CdSn₂Sb₂ (space group No. 166); ML-r²SCAN+rVV10; modulus of rigidity (G) 22.7 GPa
K₂₄Al₃PbSe₉O₉ (space group No. 14); ML-r²SCAN; formation energy from the elements -1.62 eV per atom
Na₂(SH)I (space group No. 11); ML-HSE06; estimated band gap 4.55 eV
TiO₂ (100) [P4₂/mnm] contacted by L12 HfIr₃ (110); ML-r²SCAN+rVV10 with HSE06 band edges (remark: this method failed a lab check); E_c − E_F at the interface 0.54 eV
ordered LiCdSb₀.₅P₀.₅ (space group No. 160), lithium on the cadmium site; ML-r²SCAN+rVV10 with HSE06 band edges (remark: further charges may be stable); (0/−1) CTL above the VBM 0.01 eV
La2AlS4 (space group P-4m2), (112) surface; ML-r²SCAN+rVV10; work function φ 3.28 eV
NaInMnO₄ (space group No. 62), carriers: electrons; ML-HSE06 with spin-orbit coupling where it matters; electron effective mass m* 1.34 m_0
SrPd₃Ag₉ (space group No. 12); ML-r²SCAN; compression modulus 99 GPa
Sr₃Ir₂O₇ (space group No. 139), Ir–Sr exchange defect, charge: 0; ML-r²SCAN; energy cost of swapping two nearby atoms 4.98 eV
MnB6 (space group R-3m); ML-r²SCAN+rVV10; modulus of rigidity (G) 192 GPa
GdZnAsO (space group No. 129), neutral vacancy on the oxygen sublattice, μ_O at the O-rich limit; ML-r²SCAN; energy of formation 6.62 eV
Ga₆₉Ge₂₅Si₆ metallic glass (at.%); ML-HSE06 (remark: a learned potential made the glass); estimated band gap excluding tail states 1.84 eV